Estimated by a model fitted to DFT

Calculations on Si-site N with an adjacent Si vacancy with charge -1 in SiC (4H) with estimated HSE06 yield a migration barrier of 6.78 eV. Calculations on Cd occupying one Mg site immediately neighbouring one Ga atom in place of a host Mg atom in B1 MgO with ML-HSE06 yield an association energy for Cd_Mg(0) + Ga_Mg(+1) → Cd_Mg–Ga_Mg(+1) of 0.06 eV. With ML-HSE06, we obtain for a complex of La on the In sublattice and one Re atom in place of a host Ga atom at nearest-neighbour separation in crystalline InGaZnO4, with Ga and Zn ordered in rows (remark: shallow levels aren't counted) a transition level above valence band (+1/0) of 2.89 eV. Calculations on a single N atom replacing O paired with substitutional P on the Ti site at nearest-neighbour distance in anatase TiO2 in I41/amd with ML-estimated HSE06 (remark: shallow levels aren't counted) yield a ε(+6/0) referenced to the valence band edge of 2.15 eV. Calculations on Nb on Al's site next to interstitial O in alpha-Al2O3 with ML-estimated HSE06 (remark: shallow levels aren't counted) yield a E(0/-1) − E_VBM of 4.85 eV. Calculations on the nearest-neighbour pair of one Ni atom in place of a host Zr atom and the Ni interstitial in zircon, ZrSiO4 with estimated HSE06 (remark: shallow levels aren't counted) yield a thermodynamic +2/+1 level above the valence band of 0.68 eV. With ML-predicted HSE06, we obtain for a Be atom at an interstitial site paired with a N interstitial in SiGe, ordered as zinc blende (the real alloy is random) a binding energy (positive if they attract) (Be_i(0) + N_i(-1) → Be_i–N_i(-1)) of 1.03 eV. Calculations on N migration by the interstitial mechanism in SiO2 in P3221 (α-quartz, charge +3) with ML-r2SCAN yield a migration barrier of 1.36 eV.